Machine-learning estimates, not calculations

{"formula": "ThNi2 (0001) grown on MnPd (110)", "xc": "estimated r²SCAN+rVV10", "work of separation [J/m²]": 3.85}
{"formula": "CuRhO2 (01-12) grown on AlInAs2 (001) [zincblende (100)]", "xc": "estimated r²SCAN+rVV10", "work of separation [J/m²]": 1.15}
{"formula": "ZrRh3 (110) grown on Ti (0001)", "xc": "estimated r²SCAN+rVV10", "work of separation [J/m²]": 5.75}
{"formula": "Cu (110) grown on BaGeF6 (11-20)", "xc": "estimated r²SCAN+rVV10", "remark": "this method failed a lab check: work of separation", "work of separation [J/m²]": 0.45}
{"formula": "I4/mcm CoSn2(110) on Pm-3m HoTl(111)", "xc": "estimated r²SCAN+rVV10", "work of separation [J/m²]": 2.61}
{"formula": "Pmc21 AlGaN2(100) [wurtzite (11-20)] on Pm-3m CsCl(100)", "xc": "estimated r²SCAN+rVV10", "work of separation [J/m²]": 0.5}
{"formula": "Sr (0001) grown on Ba2TiO4 (001)", "xc": "estimated r²SCAN+rVV10", "remark": "this method failed a lab check: work of separation", "work of separation [J/m²]": 0.75}
{"formula": "W2B (101) grown on La2Zr2O7 (110)", "xc": "estimated r²SCAN+rVV10", "remark": "this method failed a lab check: work of separation", "work of separation [J/m²]": 1.52}
{"formula": "Fddd TiSi2(111) on F-43m AlAs(110)", "xc": "estimated r²SCAN+rVV10", "remark": "this method failed a lab check: work of separation", "work of separation [J/m²]": 1.14}
{"formula": "Ti3O (0001) grown on HgF2 (111)", "xc": "estimated r²SCAN+rVV10", "remark": "this method failed a lab check: work of separation", "work of separation [J/m²]": 6.41}
{"formula": "hexagonal YSi2 (10-10) grown on NaBr (110)", "xc": "estimated r²SCAN+rVV10", "remark": "this method failed a lab check: work of separation", "work of separation [J/m²]": 0.36}
{"formula": "BaSe (100) grown on Ag2GeO3 (001)", "xc": "estimated r²SCAN+rVV10", "work of separation [J/m²]": 1.16}
{"formula": "Ta3B2 (100) grown on Ti3B4 (001)", "xc": "estimated r²SCAN+rVV10", "work of separation [J/m²]": 4.46}
{"formula": "HfB2 (0001) grown on AlN (0001)A", "xc": "estimated r²SCAN+rVV10", "remark": "this method failed a lab check: work of separation", "work of separation [J/m²]": 4.59}
{"formula": "β-Co (100) grown on V8N (100)", "xc": "estimated r²SCAN+rVV10", "work of separation [J/m²]": 5.99}
{"formula": "BaS (100) grown on NaF (100)", "xc": "estimated r²SCAN+rVV10", "work of separation [J/m²]": 0.39}
{"formula": "Y3TaO7 (100) grown on K2PtS2 (001)", "xc": "estimated r²SCAN+rVV10", "work of separation [J/m²]": 1.26}
{"formula": "TaN (10-10) [P-62m] grown on Li3PO4 (100)", "xc": "estimated r²SCAN+rVV10", "remark": "this method failed a lab check: work of separation", "work of separation [J/m²]": 1.28}
{"formula": "ScRh3 (100) grown on CoB (210)", "xc": "estimated r²SCAN+rVV10", "work of separation [J/m²]": 4.61}
{"formula": "fluorite-type NiSi2 (111) with a Ga (010) overlayer", "xc": "estimated r²SCAN+rVV10", "remark": "this method has passed no lab check, and failed one on pairs that react", "work of separation [J/m²]": 2.02}
{"formula": "TbHg (110) grown on Rb2ZnCl4 (010)", "xc": "estimated r²SCAN+rVV10", "remark": "this method failed a lab check: work of separation", "work of separation [J/m²]": 0.69}
{"formula": "YNbO4 (010) grown on BeSe (100)", "xc": "estimated r²SCAN+rVV10", "work of separation [J/m²]": 1.77}
{"formula": "Ru7B3 (10-10) grown on Ta2C (10-10)", "xc": "estimated r²SCAN+rVV10", "work of separation [J/m²]": 6.03}
{"formula": "CoSn (10-10) grown on SiTe2 (10-10)", "xc": "estimated r²SCAN+rVV10", "work of separation [J/m²]": 1.36}
{"formula": "Ti5Si3 (10-10) grown on ErMg (110)", "xc": "estimated r²SCAN+rVV10", "work of separation [J/m²]": 2.98}
{"formula": "R-3m PtCoO2(01-12) on P63/m Ti3Se4(10-10)", "xc": "estimated r²SCAN+rVV10", "work of separation [J/m²]": 1.81}
{"formula": "cubic ZrO2 (110) grown on AlN (11-20)", "xc": "estimated r²SCAN+rVV10", "work of separation [J/m²]": 2.1}
{"formula": "FeNi3 (100) grown on MgMoO4 (110)", "xc": "estimated r²SCAN+rVV10", "remark": "this method failed a lab check: work of separation", "work of separation [J/m²]": 1.08}
{"formula": "I4/mmm ZrAl3(001) on I41/amd Sn(100)", "xc": "estimated r²SCAN+rVV10", "work of separation [J/m²]": 1.78}
{"formula": "Cr2AlC (0001) grown on LaOF (101)", "xc": "estimated r²SCAN+rVV10", "remark": "this method failed a lab check: work of separation", "work of separation [J/m²]": 1.08}
{"formula": "Cu3Al (021) grown on Pd7Se4 (110)", "xc": "estimated r²SCAN+rVV10", "work of separation [J/m²]": 2.51}
{"formula": "Ta (100) grown on V3Sb (100)", "xc": "estimated r²SCAN+rVV10", "work of separation [J/m²]": 4.36}